# Properties predicted by machine learning for real and hypothetical materials (not simulated directly)

ML-r2SCAN+rVV10 with HSE06 band edges predicts that GeSb2Te4(0001) [R-3m] with an Al(100) [Fm-3m] overlayer (remark: this method failed a lab check) has a barrier height ΦBn of -0.06 eV.

ML-r2SCAN+rVV10 with HSE06 band edges gives LaScO3(100) [Pnma] with a Pd3Sn(110) [Pm-3m] overlayer (remark: this method failed a lab check) a barrier height ΦBn of 2.95 eV.

ML-r2SCAN+rVV10 with HSE06 band edges predicts that Ag2WS4(001) [I-42m] with a HoMg(100) [Pm-3m] overlayer (remark: this method failed a lab check; 4f levels left out) has a barrier height ΦBn of 0.58 eV.

ML-r2SCAN+rVV10 with HSE06 band edges gives TiO2(100) [P42/mnm] with a ThTe(100) [Pm-3m] overlayer (remark: this method failed a lab check) a barrier height ΦBn of 0.40 eV.

ML-r2SCAN+rVV10 with HSE06 band edges predicts that R-3m PdCoO2(0001) on Fm-3m LiBr(100) (remark: this method failed a lab check) has a barrier height ΦBn of 2.18 eV.

ML-r2SCAN+rVV10 with HSE06 band edges predicts that P-6m2 NbN(10-10) on 6H SiC(0001)B (remark: this method failed a lab check) has a barrier height ΦBn of 1.39 eV.

ML-r2SCAN+rVV10 with HSE06 band edges gives Pnma IrGe(001) on Pnnm FeAs2(101) (remark: this method failed a lab check) a barrier height ΦBn of 0.75 eV.

ML-r2SCAN+rVV10 with HSE06 band edges predicts that P42/mnm CoGa3(100) on P-4m2 InGaAs2(100) [zincblende (110)] (remark: this method failed a lab check) has a barrier height ΦBn of 0.12 eV.

ML-r2SCAN+rVV10 with HSE06 band edges gives ZnAl2S4(110) [Fd-3m] with a Mo2GaC(0001) [P63/mmc] overlayer (remark: this method failed a lab check) a barrier height ΦBn of 1.01 eV.

ML-r2SCAN+rVV10 with HSE06 band edges predicts that SrCaSi(100) [Pnma] with a MnPt(110) [P4/mmm] overlayer (remark: this method failed a lab check) has a barrier height ΦBn of 0.30 eV.

ML-r2SCAN+rVV10 with HSE06 band edges gives TaVO5(100) [Pnma] with a La(0001) [P63/mmc] overlayer (remark: this method failed a lab check) a barrier height ΦBn of 0.00 eV.

ML-r2SCAN+rVV10 with HSE06 band edges gives P63/mmc Ti3SiC2(0001) on P-1 HfZrO4(001) [baddeleyite (001)] (remark: this method failed a lab check) a barrier height ΦBn of 0.76 eV.

ML-r2SCAN+rVV10 with HSE06 band edges predicts that La2Zr2O7(110) [Fd-3m] with a Sr(0001) [P63/mmc] overlayer (remark: this method failed a lab check) has a barrier height ΦBn of 0.94 eV.

ML-r2SCAN+rVV10 with HSE06 band edges predicts that Ag2BaSnS4(100) [I222] with a Ru5Si3(110) [Pbam] overlayer (remark: this method failed a lab check) has a barrier height ΦBn of 1.14 eV.

ML-r2SCAN+rVV10 with HSE06 band edges predicts that KYS2(10-11) [R-3m] with a ZrTe3(001) [P21/m] overlayer (remark: this method failed a lab check) has a barrier height ΦBn of 2.32 eV.

ML-r2SCAN+rVV10 with HSE06 band edges gives I41/amd Mo2N(101) on R-3m RbLaO2(10-14) (remark: this method failed a lab check) a barrier height ΦBn of 0.98 eV.